Estimates for ideal, clean interfaces

According to ML-predicted r2SCAN+rVV10, Pm-3m FeRh(110) on Pnma TlAgTe(001) (remark: this method failed a lab check: work of separation) has a work of separation of 1.63 J m-2.
At the ML-predicted r2SCAN+rVV10 level, V(110) (Im-3m) on a MgCl2(0001) (P-3m1) substrate (remark: this method failed a lab check: work of separation) shows a work of separation of 0.2 J m-2.
At the ML-predicted r2SCAN+rVV10 level, Nb4N5(001) (I4/m) on a Ca3SnO(100) (Pm-3m) substrate (remark: this method failed a lab check: work of separation) shows a work of separation of 1.46 J m-2.
According to ML-predicted r2SCAN+rVV10, TiN(100) (Fm-3m) on a B6P(10-11) (R-3m) substrate (remark: this method failed a lab check: work of separation) has a work of separation of 1.78 J m-2.
According to ML-predicted r2SCAN+rVV10, ZrMo2(100) (Fd-3m) on a GeS(001) (Pnma) substrate (remark: this method failed a lab check: work of separation) has a work of separation of 3.13 J m-2.
According to ML-predicted r2SCAN+rVV10, a Zn(0001) coating on C49-type TiSi2(010) (remark: this method has passed no lab check, and failed one on pairs that react) has a work of separation of 1.68 J m-2.
According to ML-predicted r2SCAN+rVV10, SrMg(110) (Pm-3m) on a Sc3InN(100) (Pm-3m) substrate has a work of separation of 1.42 J m-2.
According to ML-predicted r2SCAN+rVV10, Fm-3m TiN(100) on Pm-3m SmRh(110) has a work of separation of 1.99 J m-2.
At the ML-predicted r2SCAN+rVV10 level, an Al3Sc(111) coating on LaPO4(001) (remark: this method failed a lab check: a work of adhesion's change between two substrates) shows a work of separation of 0.83 J m-2.
According to ML-predicted r2SCAN+rVV10, TiIr3(100) (Pm-3m) on a LuNiSb(100) (F-43m) substrate (remark: this method failed a lab check: work of separation) has a work of separation of 3.82 J m-2.
At the ML-predicted r2SCAN+rVV10 level, Mo(100) (Im-3m) on a CaSO4(001) (Cmcm) substrate (remark: this method failed a lab check: work of separation) shows a work of separation of 0.7 J m-2.
At the ML-predicted r2SCAN+rVV10 level, YH2(110) (Fm-3m) on a CoSi2(110) (Fm-3m) substrate shows a work of separation of 2.4 J m-2.
At the ML-predicted r2SCAN+rVV10 level, GaP(110) (F-43m) on a TiO2(101) (P42/mnm) substrate shows a work of separation of 0.54 J m-2.
At the ML-predicted r2SCAN+rVV10 level, W(100) (Pm-3n) on a Pd3Te2(010) (Cmcm) substrate shows a work of separation of 3.44 J m-2.
At the ML-predicted r2SCAN+rVV10 level, MoSi2(101) (I4/mmm) on a SrS(100) (Fm-3m) substrate (remark: this method failed a lab check: work of separation) shows a work of separation of 0.9 J m-2.
According to ML-predicted r2SCAN+rVV10, P6422 TaSi2(10-11) on Fddd RuAl2(101) (remark: this method failed a lab check: work of separation) has a work of separation of 3.34 J m-2.